In place of calculations or measurements, all entries below give a machine-learned model's estimate of what the named method would yield. Some random noise has been added.

Turning to Bi substituting for P in the first coordination shell of O at an interstitial site in zinc-blende InP, the ML-predicted HSE06 pairing energy (isolated neutral defects minus neutral pair, positive if bound) amounts to 0.3 eV.
The short answer is that the ML-predicted HSE06 binding energy (drop in energy from two distant neutral defects to one neutral pair) for Cd occupying one Al site adjacent to Ti occupying one Al site in LaAlO3 is about 4.6 eV.
Based on ML-predicted HSE06, the neutral-state binding energy for the nearest-neighbour pair of Te substituting for Se and an extra Cl atom between lattice sites in bulk 2H-WSe2 is estimated at 0.4 eV.
The predicted association energy (energy released on pairing, with all species neutral) for monolayer MoS2 with a single vanadium adatom sitting right next to substitutional Bi on the Mo site, using ML-predicted HSE06, is about 5.3 eV.
